Rough figures, taken from calculations and perturbed at random

At the approximate HSE level, a C-on-Si antisite next to an O interstitial in 4H-silicon carbide (remark: C_Si–O_i can rearrange into a lower defect) shows a pairing energy (positive = bound) for C_Si^0 + O_i^0 ⇌ (C_Si–O_i)^0 of 0.52 eV.

At the approximate HSE level, substitutional P next to a F interstitial in Ge (germanium) shows a pairing energy (positive = bound) for Fermi level at the valence band maximum of 0.21 eV.